Estimates, from a fitted model

# ML-estimated band gap [eV]; ML-estimated bulk modulus K [gigapascals]; ML-estimated mean atomic volume [Å³ per atom]; ML-estimated formation enthalpy [eV/atom]; ML-estimated Debye temperature [K]
SnHgTl2S4: 1.80 26 25.7 -0.39 144
Tb0.8Sm0.2ScO3: 5.48 180 12.57 -3.91 521
YMgSi4N7 (P63mc, #186): 5.16 190 10.85 -1.43 784
Ge3As2: 0.78 50 21.4 -0.05 298
Sn0.04Ge0.96NdSi2S6: 2.58 42 22.3 -1.14 285
TiS0.8Se1.2 (P-3m1, #164): 0.30 41 20.8 -1.32 257
GeB2O4: 4.79 90 9.81 -2.29 599
ZnNdNO: 2.52 140 14.04 -1.94 401
Ag0.03Li0.97Cu3TiTe4: 1.33 36 24.7 -0.51 200
Rb2PdN2: 1.26 31 22.8 -0.19 196
In0.8Ga0.2N: 1.26 140 14.51 -0.20 420
Fm-3m MnCoO2: 2.86 160 10.30 -1.67 471
K3Ga3Sn0.05Ge6.95S20: 3.18 27 23.9 -0.80 252
AlKSe2: 3.54 22 28.3 -1.35 191
Eu8Sn4O15: 1.76 110 15.36 -2.81 348
Ag13InRb6S11: 1.51 37 24.2 -0.61 173
Ba1.25Sr0.75ZnWO6: 3.59 130 13.15 -2.72 352
Cd0.6Mg0.4Se: 2.63 51 27.1 -1.01 201
Cs2PdI5.7Cl0.3: 1.11 13 40.5 -0.94 102
Eu2MnNiO6: 1.46 170 11.06 -2.61 414
InO6C2SeCl3: 4.32 14 18.31 -1.16 199
NaScTe1.94S0.06: 1.39 34 28.4 -1.37 221
Dy0.1NbO4Y0.9 (I41/amd, #141): 4.62 160 12.81 -3.43 453
Li4.8Ga0.2TeO6: 4.62 90 9.14 -2.04 572